# Values estimated by a neural network for materials that may not exist (not calculations)

Calculations on LaCoIn2(011) surface in No. 63 with ML-RPBE yield an adsorption energy of S by RPBE of -2.0 eV.

With ML-RPBE, we obtain for Th2Si7(0001) surface in No. 166 an adsorption energy of OH by RPBE of -0.5 eV.

With ML-RPBE, we obtain for the (101) surface of Pd5BiTe in P4/mmm an adsorption energy of H by RPBE of -0.2 eV.

With an ML model of the study of adsorption in HSE06+D4 (starting from r2SCAN's structures), we obtain for Sr4Hf3O10(001) surface in No. 139 an adsorption energy of F by HSE06+D4 of 0.8 eV.

With an ML model of the study of adsorption in HSE06+D4 (starting from r2SCAN's structures), we obtain for MnCo5(100) surface in No. 65 an adsorption energy of H by HSE06+D4 of -0.8 eV.

With ML-RPBE, we obtain for the (101) surface of SrCu3Ge in P4/nmm an adsorption energy of CO by RPBE of -0.8 eV.

With an ML model of the study of adsorption in HSE06 (starting from r2SCAN's structures), we obtain for the (1-11) surface of LiMgFeRh2VO8 in P-1 an adsorption energy of H by HSE06 of -1.1 eV.

With an ML model of the study of adsorption in HSE06 (starting from r2SCAN's structures), we obtain for Hf5MgSb2(100) surface in No. 140 an adsorption energy of CO by HSE06 of -3.3 eV.

With an ML model of the study of adsorption in HSE06 (starting from r2SCAN+rVV10's structures), we obtain for GaSi3C3N(110) surface in No. 2 an adsorption energy of S by HSE06 of -1.3 eV.

With ML-RPBE, we obtain for MnNi4PtO6(102) surface in No. 3 an adsorption energy of S by RPBE of -0.6 eV.

Calculations on Rb2Ca2Si3O9(010) surface in No. 7 with an ML model of the study of adsorption in HSE06+D4 (starting from r2SCAN's structures) yield an adsorption energy of OH by HSE06+D4 of 1.2 eV.

With ML-RPBE, we obtain for the (001) surface of In2PS in P-1 an adsorption energy of H by RPBE of 0.6 eV.